Hg2As2Se6 [R-3, #148], at 300 K
functional: ML-r2SCAN+rVV10
lattice thermal conductivity without isotope scattering: 0.60 W/m-K

CsNd2AsTe2 [P-3m1]
functional: ML-HSE06 hybrid DFT
remark: 4f levels left out
predicted E_gap: 0.88 eV

Be6Hf4CeSi5 [C2/m, #12]
functional: ML-r2SCAN meta-GGA
formation energy from the elements: -0.59 eV atom⁻¹

Cs3Bi2Cl9 (cesium nonachlorodibismuthate) [Cccm, #66]
functional: ML-r2SCAN and r2SCAN+rVV10
ε_s: 10.2

GaTa4Si [P4/mcc, #124]
functional: ML-r2SCAN meta-GGA
free-carrier plasma frequency: 3.49 eV

TiHf5Ba6O18 [Cmmm, #65]
functional: ML-r2SCAN meta-GGA
formation energy from the elements: -3.62 eV atom⁻¹

ZnTe/In0.4375Al0.0625Ga0.5As on InAs(001)
functional: ML-HSE06 with spin–orbit coupling
remark: this method failed a lab check
band offset CBM(second layer) − CBM(first layer): -1.38 eV

MnP-type NiGe (011) covered by La (111)
functional: ML-r2SCAN+rVV10
remark: this method failed a lab check
interfacial cleavage energy: 2.94 J m⁻²

BaTm2Te4 [P41212]
functional: ML-HSE06 with spin–orbit coupling
electron effective mass m*: 0.43 m_e

CrSbSe [Pca2_1, #29], neutral selenium monovacancy, Se-rich
functional: ML-r2SCAN meta-GGA
energy of formation: 2.88 eV

amorphous As77Y23 oxide
functional: ML-r2SCAN meta-GGA
remark: a learned potential made the glass
ΔE_form: -2.24 eV atom⁻¹

GaZnSb2 [I-42d, #122]
functional: ML-r2SCAN+rVV10
free-carrier plasma frequency: 4.46 eV

ZnO (000-1)/V interface
functional: ML-r2SCAN meta-GGA
interfacial energy σ: -2.80 J m⁻²

Lu4CaNaKO8 [P2_1/m, #11]
functional: ML-r2SCAN meta-GGA
hole effective mass: 3.00 m_e

Al-terminated aluminium diboride-type AlB2 (0001) covered by Ru (0001)
functional: ML-r2SCAN+rVV10
remark: this method failed a lab check
interfacial cleavage energy: 4.41 J m⁻²

(010) CrTb surface [Cmcm, #63]
functional: ML-r2SCAN meta-GGA
work function: 3.06 eV

Tl2C12H12 [R3, #146]
functional: ML-r2SCAN+rVV10
r2SCAN-BTE orientationally averaged lattice thermal conductivity at 300 K in the isotopically pure limit: 1.15 W/m-K

amorphous SiO2/HfO2 with an oxide layer of 50% Be and 50% Mg, at 10.9×10¹⁴ cations/cm²
functional: ML-r2SCAN meta-GGA
remark: a learned potential made the glass; this method failed a lab check; the HfO2 is largely crystalline
threshold-voltage change (ΔV_TH): -0.148 V

BN (boron nitride) [P6_3/mmc, #194], boron-site silicon
functional: ML-HSE06 hybrid DFT
remark: further charges may be stable
(1+/0) charge transition level above the VBM: 2.86 eV

BaZr4(PO4)6 [R-3], (10-14) surface, from the bulk band edges
functional: ML-r2SCAN meta-GGA
IP: 7.48 eV

amorphous 41.8B2O3–58.2WO3 (mol%)
functional: ML-r2SCAN+rVV10
remark: a learned potential made the glass
per-atom formation energy: -2.32 eV atom⁻¹

Co8N [Fm-3m]
functional: ML-DFT (PBEsol)
ρ(300 K): 26.8 micro-ohm cm

MnVW4Se12 [P-6], Mn migration by the interstitial mechanism, charge: 2, path: the easiest
functional: ML-r2SCAN+rVV10 on a learned potential's paths
migration energy: 0.91 eV

AgMg(110) on TiO2-ended SrTiO3(001) (cubic perovskite structure)
functional: ML-r2SCAN+rVV10 with HSE06 band edges
electron barrier height: 0.06 eV